ML estimates for known or invented materials.

With ML-r2SCAN+rVV10 with HSE06 band edges, we obtain for Pt(111) on YAlO3(100) (orthorhombic perovskite structure) an electron barrier of 4.06 eV.
Calculations on Bi(0001) on YF3(111) (β-YF3 structure) with ML-r2SCAN+rVV10 with HSE06 band edges yield an electron barrier of 4.25 eV.
With ML-r2SCAN+rVV10 with HSE06 band edges, we obtain for Ru(0001) in contact with TeO$_{2}$(100) an electron barrier of 2.05 eV.
Calculations on Os(0001) on KCl(001) (rock salt structure) with ML-r2SCAN+rVV10 with HSE06 band edges yield an electron barrier of 3.30 eV.
With ML-r2SCAN+rVV10 with HSE06 band edges, we obtain for Sr(111) in contact with corundum-structured Ga$_{2}$O$_{3}$(01$\bar{1}$2) an electron barrier of 0.32 eV.
Calculations on CuPd(110) in contact with Sr-ended SrHfO$_{3}$(010) with ML-r2SCAN+rVV10 with HSE06 band edges yield an electron barrier of 3.03 eV.
Calculations on TiN(001) in contact with zinc blende-structured BN(110) with ML-r2SCAN+rVV10 with HSE06 band edges yield an electron barrier of 1.79 eV.
With ML-r2SCAN+rVV10 with HSE06 band edges, we obtain for Bi(0001) in contact with Li$_{2}$O(110) an electron barrier of 4.28 eV.
Calculations on Zn(0001) on ZnTiO3(10−14) (ilmenite structure) with ML-r2SCAN+rVV10 with HSE06 band edges yield an electron barrier of 0.90 eV.
With ML-r2SCAN+rVV10 with HSE06 band edges, we obtain for In(101) in contact with YAlO$_{3}$(001) an electron barrier of 3.24 eV.
Calculations on CuZn(110) in contact with YAlO$_{3}$(010) with ML-r2SCAN+rVV10 with HSE06 band edges yield an electron barrier of 3.85 eV.
With ML-r2SCAN+rVV10 with HSE06 band edges, we obtain for Ag(001) in contact with K-ended KMgF$_{3}$(001) an electron barrier of 5.30 eV.
Calculations on Pd(001) on MgCO3(10−14) (calcite structure) with ML-r2SCAN+rVV10 with HSE06 band edges yield an electron barrier of 3.13 eV.
With ML-r2SCAN+rVV10 with HSE06 band edges, we obtain for Zn(0001) in contact with BiOCl(001) an electron barrier of -0.02 eV.
Calculations on Ag(001) in contact with LiF(001) with ML-r2SCAN+rVV10 with HSE06 band edges yield an electron barrier of 6.07 eV.
Calculations on Pd(111) in contact with Li$_{2}$O(111) with ML-r2SCAN+rVV10 with HSE06 band edges yield an electron barrier of 5.19 eV.
Calculations on CuAu(101) on BaSO4(001) (baryte structure) with ML-r2SCAN+rVV10 with HSE06 band edges yield an electron barrier of 4.48 eV.
With ML-r2SCAN+rVV10 with HSE06 band edges, we obtain for Ga(010) on LiYF4(112) (scheelite structure) an electron barrier of 4.12 eV.
With ML-r2SCAN+rVV10 with HSE06 band edges, we obtain for Ga(010) on CaSnO3(001) (orthorhombic perovskite structure) an electron barrier of 0.47 eV.
Calculations on Co(0001) in contact with Zr-ended SrZrO$_{3}$(010) with ML-r2SCAN+rVV10 with HSE06 band edges yield an electron barrier of 2.08 eV.
With ML-r2SCAN+rVV10 with HSE06 band edges, we obtain for Rh(111) in contact with ZnTiO$_{3}$(0001) an electron barrier of 2.24 eV.
Calculations on Ta(110) in contact with YOF(0001) with ML-r2SCAN+rVV10 with HSE06 band edges yield an electron barrier of 2.40 eV.
With ML-r2SCAN+rVV10 with HSE06 band edges, we obtain for Re(0001) in contact with ZrSiO$_{4}$(101) an electron barrier of 2.80 eV.
Calculations on RuAl(110) in contact with SrF$_{2}$(110) with ML-r2SCAN+rVV10 with HSE06 band edges yield an electron barrier of 3.51 eV.
With ML-r2SCAN+rVV10 with HSE06 band edges, we obtain for Ba(110) in contact with GaN(10$\bar{1}$0) an electron barrier of 0.98 eV.
Calculations on Sn(100) in contact with SrO(001) with ML-r2SCAN+rVV10 with HSE06 band edges yield an electron barrier of 2.02 eV.
With ML-r2SCAN+rVV10 with HSE06 band edges, we obtain for V(110) in contact with CaMoO$_{4}$(001) an electron barrier of 0.57 eV.
Calculations on Pb(001) in contact with YF$_{3}$(111) with ML-r2SCAN+rVV10 with HSE06 band edges yield an electron barrier of 4.05 eV.
Calculations on Ta(110) in contact with Si-ended La$_{2}$SiO$_{5}$(010) with ML-r2SCAN+rVV10 with HSE06 band edges yield an electron barrier of 1.71 eV.
Calculations on Pt(111) in contact with BeO(11$\bar{2}$0) with ML-r2SCAN+rVV10 with HSE06 band edges yield an electron barrier of 5.97 eV.
Calculations on Y(0001) in contact with La$_{2}$O$_{3}$(0001) with ML-r2SCAN+rVV10 with HSE06 band edges yield an electron barrier of 0.83 eV.
Calculations on Tl(0001) in contact with LaScO$_{3}$(001) with ML-r2SCAN+rVV10 with HSE06 band edges yield an electron barrier of 2.41 eV.